Task: estimate the ML-r2SCAN+U shifted to the HSE06 gap result for La5ScCo2WO14 (space group Cmcm).
Answer: V_d 25

Q: What does ML-r2SCAN+rVV10 shifted to the HSE06 gap give for NpPa2H15 (space group P21)?
A: The V_d is 10.

Task: estimate the ML-r2SCAN shifted to the HSE06 gap result for Li2MgGaF7 (space group C2/m).
Answer: V_d 114

Q: What does ML-r2SCAN+rVV10 shifted to the HSE06 gap give for C12H8BeN2O5 (space group P-1)?
A: The V_d is 17.

Q: What does ML-r2SCAN+U shifted to the HSE06 gap give for RbSi2Bi3O9 (space group P63/mmc)?
A: The V_d is 26.

Q: What does ML-r2SCAN+rVV10 shifted to the HSE06 gap give for FrRbLu2Be2Se6 (space group C2/c)?
A: The V_d is 14.

Q: What does ML-r2SCAN+U+rVV10 shifted to the HSE06 gap give for SrMn3AlCu2Cl14 (space group R-3m)?
A: The V_d is 31.

Task: estimate the ML-r2SCAN+rVV10 shifted to the HSE06 gap result for Ag5Br4Cl (space group Immm).
Answer: V_d 17

Q: What does ML-r2SCAN+U shifted to the HSE06 gap give for Rb2NiMnO6 (space group P312)?
A: The V_d is 8.

Task: estimate the ML-r2SCAN shifted to the HSE06 gap result for Ba2LuPaO6 (space group R-3).
Answer: V_d 47

Q: What does ML-r2SCAN+rVV10 shifted to the HSE06 gap give for scandium sesquisulfide (Sc2S3) (space group P21/m)?
A: The V_d is 9.

Q: What does ML-r2SCAN shifted to the HSE06 gap give for BaV2SiO8 (space group P-3)?
A: The V_d is 27.

Task: estimate the ML-r2SCAN shifted to the HSE06 gap result for RbGd3F10 (space group P63mc).
Answer: V_d 110

Q: What does ML-r2SCAN+rVV10 shifted to the HSE06 gap give for C6H8CdN10S2 (space group P21/c)?
A: The V_d is 29.

Task: estimate the ML-r2SCAN shifted to the HSE06 gap result for Ca2ScAlSe5 (space group Cmc21).
Answer: V_d 11

Task: estimate the ML-r2SCAN+rVV10 shifted to the HSE06 gap result for Zr2WO7 (space group P-3).
Answer: V_d 25

Task: estimate the ML-r2SCAN with independent particles and HSE06's gap result for Sr2InSbO6 (space group P21/c).
Answer: V_d 32

Task: estimate the ML-r2SCAN+rVV10 shifted to the HSE06 gap result for FrRbIn2I8 (space group R-3).
Answer: V_d 15

Q: What does ML-r2SCAN shifted to the HSE06 gap give for Bi3Al5HfO14 (space group P321)?
A: The V_d is 29.

Task: estimate the ML-r2SCAN shifted to the HSE06 gap result for Cr2SeO5 (space group Pnma).
Answer: V_d 20

Q: What does ML-r2SCAN+rVV10 shifted to the HSE06 gap give for TlInPaCl6 (space group P-31c)?
A: The V_d is 32.

Task: estimate the ML-r2SCAN+rVV10 shifted to the HSE06 gap result for Sn12H16Mg2O6Li2 (space group P21/c).
Answer: V_d 7

Q: What does ML-r2SCAN+rVV10 shifted to the HSE06 gap give for C2H3O3AsPb (space group R-3)?
A: The V_d is 31.

Task: estimate the ML-r2SCAN+rVV10 shifted to the HSE06 gap result for KCdBr3 (space group P-3).
Answer: V_d 27